1. a-SiO$_2$/(Ac,U)O$_x$/a-HfO$_2$ (Ac:U = 50:50 in the interlayer): ML-r2SCAN (remark: a learned potential made the glass; this method failed a lab check; the HfO2 is largely crystalline) shift in threshold voltage -0.335 V
2. a-SiO$_2$/(Be,Mo)O$_x$/a-HfO$_2$ (Be:Mo = 75:25 in the interlayer): ML-r2SCAN (remark: a learned potential made the glass; this method failed a lab check; the HfO2 is largely crystalline) shift in threshold voltage 0.077 V